(001)-oriented rhodium trioxide surface (space group P2₁/c) by ML-r²SCAN+rVV10 → surface formation energy 0.79 J/m²
ScLaBa₃Sb₂P₂ (space group P1̄) by ML-DFT (r2SCAN) → bulk modulus K 36.5 GPa
ReMo (space group Pm3̄m), paired Mo-on-Re and Re-on-Mo antisites, charge: 0 by ML-DFT (r2SCAN) → antisite pair formation energy (nearby sites) -0.10 eV
Bi(011̄2)/1L-BiOBr by ML-r²SCAN+rVV10 with HSE06 band edges (remark: this method failed a lab check) → n-SBH -0.34 eV